Output of a DFT surrogate for materials that may not exist:

We ran ML-r²SCAN+rVV10 with HSE06 band edges on RuSb2 (110) (Pnnm)/Pr2O3 (0001) (P-3m1), fit 2 (remark: 4f levels left out) and found that its valence band lineup (film measured from the substrate) is 2.2 eV.

We ran ML-r²SCAN+rVV10 with HSE06 band edges on I-42d ZnSnP2(110) on P63mc CdS(11-20) and found that its valence band lineup (film measured from the substrate) is 1.0 eV.

We ran ML-r²SCAN+rVV10 with HSE06 band edges on CsF (100) (Fm-3m)/KZnF3 (100) (Pm-3m), fit 3 and found that its valence band lineup (film measured from the substrate) is -0.6 eV.

When MgO (100) (Fm-3m)/Cd2GeAs4 (100) (Pnma) is calculated with ML-r²SCAN+rVV10 with HSE06 band edges, the valence band lineup (film measured from the substrate) is -1.7 eV.

We ran ML-r²SCAN+rVV10 with HSE06 band edges on CaCd2As2 (10-11) (P-3m1)/YPtSb (100) (F-43m), fit 3 and found that its valence band lineup (film measured from the substrate) is -0.8 eV.

We ran ML-r²SCAN+rVV10 with HSE06 band edges on HfO2 (111) (Fm-3m)/InSe (0001) (P63/mmc) and found that its valence band lineup (film measured from the substrate) is -2.0 eV.

We ran ML-r²SCAN+rVV10 with HSE06 band edges on P-3m1 Nd2O3(01-11) on I222 Ag2BaSnS4(010) (remark: 4f levels left out) and found that its valence band lineup (film measured from the substrate) is -2.0 eV.

We ran ML-r²SCAN+rVV10 with HSE06 band edges on Te2O5 (001) (P21)/NaYS2 (10-14) (R-3m) and found that its valence band lineup (film measured from the substrate) is -2.1 eV.

We ran ML-r²SCAN+rVV10 with HSE06 band edges on ScF3 (110) (Pm-3m)/La2GeI2 (0001) (R-3m) and found that its valence band lineup (film measured from the substrate) is -6.7 eV.

We ran ML-r²SCAN+rVV10 with HSE06 band edges on AlGa3N4 (010) (Cm) [wurtzite (11-20)]/GaF3 (01-12) (R-3c) and found that its valence band lineup (film measured from the substrate) is 3.7 eV.

We ran ML-r²SCAN+rVV10 with HSE06 band edges on Pmn21 AgCu2PS4(010) on I-42d CuGaS2(101), fit 2 and found that its valence band lineup (film measured from the substrate) is -0.2 eV.

When RbI (100) (Fm-3m)/SiC (100) (F-43m) is calculated with ML-r²SCAN+rVV10 with HSE06 band edges, the valence band lineup (film measured from the substrate) is -1.6 eV.